Estimated by a model fitted to DFT

Within ML-r2SCAN+rVV10, Cu(100) deposited on Y2Si2O7(110) (remark: this method failed a lab check: work of separation) is found to have a work of separation of 0.95 J/m².